The following values are all machine-learning estimates of the named functional's results, rather than calculations or measurements. Some random noise has been added.

In the estimated r2SCAN description of AgMg(110) on ZrO2(111) (baddeleyite structure) with 9.4 atoms/nm² of S trapped beneath the film (remark: not checked against measurements), the relaxed work of separation (impurity left on the energetically preferred surface) is 0.5 J/m².
Within estimated HSE06, the interstitial detachment energy (cost of moving the added interstitial far from the cluster, all species neutral) for the complex formed when an interstitial vanadium atom joins a vacancy decorated with four Be on adjacent substitutional sites in Si comes to 2.42 eV.
Density functional theory with estimated r2SCAN puts the segregation energy (dopant energy at the best interface site minus that inside the semiconductor) for the amorphous Dy2O3/SiGe(001) heterointerface hosting a single Zn atom replacing Si (remark: an idealized interface; a learned potential made the glass) at 0.1 eV.
The entry for the B interstitial where Cr meets Si(001) (remark: an idealized interface) records the estimated r2SCAN segregation energy per atom (most stable interface position minus a position inside the semiconductor) as -3.5 eV.
The binding energy (cost of moving the two defects far apart, all species neutral) that estimated HSE06 assigns to the vanadium interstitial directly beside an interstitial vanadium atom in SiGe, ordered as zinc blende (the real alloy is random) is about 0.89 eV.
System: ZnTe (F-43m) with one P atom in place of a host Te atom sitting right next to an interstitial Pt atom; functional: estimated HSE06; neutral complex binding energy: 1.9 eV.
For substitutional Bi located at the Ge(001)/Pd boundary (remark: an idealized interface), the segregation energy (dopant energy at the best interface site minus that inside the semiconductor) expected from estimated r2SCAN is -1.3 eV.
Applied to the Zr interstitial paired with H at an interstitial site at nearest-neighbour distance in Si (Fd-3m) (remark: all defects neutral), estimated HSE06 gives the binding energy as 1.6 eV.
The estimated r2SCAN result for the interface segregation energy (lowest-energy interface site minus semiconductor bulk site) of one Zn atom in place of a host Ge atom at the Ge(001) face beneath a layer of YPd3 (relaxed from COD 1522384) (remark: an idealized interface) is about -0.25 eV.
[estimated r2SCAN] The segregation energy (best interface site versus semiconductor bulk, negative values favour pile-up) for an extra Nb atom between lattice sites at the interface between TaPt2 and Si(001) (remark: an idealized interface) is -1.9 eV.
